Estimated by a model fitted to DFT

compound & method & remark & result \\
\hline
Pm-3m Ni3Si(111) with a P-3m1 PtSe2(0001) overlayer & surrogate r2SCAN+rVV10 & - & work per unit area to separate the interface into two free surfaces 1.42 J m⁻² \\
I4/mcm W2B(001) with a P4/mbm V3B2(201) overlayer & surrogate r2SCAN+rVV10 & - & work per unit area to separate the interface into two free surfaces 5.87 J m⁻² \\
Pm-3m Pd3Sn(100) on C2/c ZrMo2O8(001) & surrogate r2SCAN+rVV10 & this method failed a lab check: work of separation & work per unit area to separate the interface into two free surfaces 0.95 J m⁻² \\
R-3m KLaO2(0001) with an I-42m Cu2CdSiTe4(001) overlayer & surrogate r2SCAN+rVV10 & - & work per unit area to separate the interface into two free surfaces 0.27 J m⁻² \\
R-3c Fe2O3(0001) with a R-3m KNdS2(0001) overlayer & surrogate r2SCAN+rVV10 & - & work per unit area to separate the interface into two free surfaces 0.82 J m⁻² \\
Ta(110) on Ni2Si(210) (Co2Si structure) & surrogate r2SCAN+rVV10 & this method has passed no lab check, and failed one on pairs that react & reversible work per unit area to separate the interface into two free surfaces 4.76 J m⁻² \\
Pm-3m Cu3Au(110) on P4/nmm TmOI(001) & surrogate r2SCAN+rVV10 & this method failed a lab check: work of separation & work per unit area to separate the interface into two free surfaces 0.67 J m⁻² \\
Ibam Ti6Ge5(010) with a P6_3/mmc Mg(10-10) overlayer & surrogate r2SCAN+rVV10 & - & work per unit area to separate the interface into two free surfaces 1.72 J m⁻² \\
Zr(0001)/HfSi2(111) stack & surrogate r2SCAN+rVV10 & this method has passed no lab check, and failed one on pairs that react & reversible work per unit area to separate the interface into two free surfaces 3.77 J m⁻² \\
Pnma CaSnO3(010) with a Pm-3m BaNbO3(110) overlayer & surrogate r2SCAN+rVV10 & this method failed a lab check: work of separation & work per unit area to separate the interface into two free surfaces 1.99 J m⁻² \\
P6322 Ni3N(0001) on P6/mmm MgB2(0001) & surrogate r2SCAN+rVV10 & - & work per unit area to separate the interface into two free surfaces 5.04 J m⁻² \\
Fm-3m HfO2(110) with a R-3m Pt3Te4(0001) overlayer & surrogate r2SCAN+rVV10 & this method failed a lab check: work of separation & work per unit area to separate the interface into two free surfaces 0.62 J m⁻² \\
Pmn2_1 Te2SO7(110) with a Pm-3m FeRh(110) overlayer & surrogate r2SCAN+rVV10 & this method failed a lab check: work of separation & work per unit area to separate the interface into two free surfaces 1.76 J m⁻² \\
Pm-3m LiTl(110) on Fm-3m Ag(111) & surrogate r2SCAN+rVV10 & - & work per unit area to separate the interface into two free surfaces 1.53 J m⁻² \\
P6_3/mmc Cr2AlC(10-10) with an Im-3m Cs(110) overlayer & surrogate r2SCAN+rVV10 & - & work per unit area to separate the interface into two free surfaces 0.77 J m⁻² \\
I4/mmm Ba2ZnN2(101) with a P4_32_12 Cu2S(102) overlayer & surrogate r2SCAN+rVV10 & - & work per unit area to separate the interface into two free surfaces 0.75 J m⁻² \\
I4/mmm Ba2ZrS4(001) on P3121 GeO2(10-11) & surrogate r2SCAN+rVV10 & - & work per unit area to separate the interface into two free surfaces 1.35 J m⁻² \\
R-3m RbHoS2(0001) with a Fm-3m ThSe(100) overlayer & surrogate r2SCAN+rVV10 & this method failed a lab check: work of separation & work per unit area to separate the interface into two free surfaces 0.15 J m⁻² \\
Pmn2_1 Cu3PSe4(110) with a P4/mbm Hf3Si2(111) overlayer & surrogate r2SCAN+rVV10 & this method failed a lab check: work of separation & work per unit area to separate the interface into two free surfaces 2.7 J m⁻² \\
Fm-3m GeTe(111) on Pnma MgB4(100) & surrogate r2SCAN+rVV10 & - & work per unit area to separate the interface into two free surfaces 0.89 J m⁻² \\
P-31c Ti3O(0001) with a P6_3/mmc NbSe2(0001) overlayer & surrogate r2SCAN+rVV10 & - & work per unit area to separate the interface into two free surfaces 3.11 J m⁻² \\
P4/mmm MnPt(110) with a Fm-3m YH2(110) overlayer & surrogate r2SCAN+rVV10 & - & work per unit area to separate the interface into two free surfaces 2.38 J m⁻² \\
P6_3/mmc Er(0001) with a Pnma TiB(001) overlayer & surrogate r2SCAN+rVV10 & - & work per unit area to separate the interface into two free surfaces 3.74 J m⁻² \\
Pm-3m ZrIr3(110) on Fm-3m HoS(100) & surrogate r2SCAN+rVV10 & - & work per unit area to separate the interface into two free surfaces 3.11 J m⁻² \\
P6_322 BaAl2O4(10-10) with a P6/mmm TiB2(0001) overlayer & surrogate r2SCAN+rVV10 & this method failed a lab check: work of separation & work per unit area to separate the interface into two free surfaces 2.52 J m⁻² \\
P-4m2 InGaP2(112) [zincblende (110)] with a F-43m AlP(110) overlayer & surrogate r2SCAN+rVV10 & - & work per unit area to separate the interface into two free surfaces 2.07 J m⁻² \\
Ir(001)/Si-terminated Mo5Si3(110) stack & surrogate r2SCAN+rVV10 & this method has passed no lab check, and failed one on pairs that react & reversible work per unit area to separate the interface into two free surfaces 4.83 J m⁻² \\
Cmcm ZrGe2(001) on P6/mmm YB2(11-20) & surrogate r2SCAN+rVV10 & - & work per unit area to separate the interface into two free surfaces 2.21 J m⁻² \\
Fm-3m NdN(100) with a P6_3/mmc Nb2GaC(0001) overlayer & surrogate r2SCAN+rVV10 & this method failed a lab check: work of separation & work per unit area to separate the interface into two free surfaces 2.55 J m⁻² \\
Fd-3m Fe3O4(110) with a Pm-3m FeCo(110) overlayer & surrogate r2SCAN+rVV10 & - & work per unit area to separate the interface into two free surfaces 2.94 J m⁻² \\
Fm-3m Rh(100) with a Fm-3m Au(110) overlayer & surrogate r2SCAN+rVV10 & - & work per unit area to separate the interface into two free surfaces 3.3 J m⁻² \\
I4/mcm CoSn2(110) with a Fm-3m Rh2P(100) overlayer & surrogate r2SCAN+rVV10 & - & work per unit area to separate the interface into two free surfaces 3.32 J m⁻² \\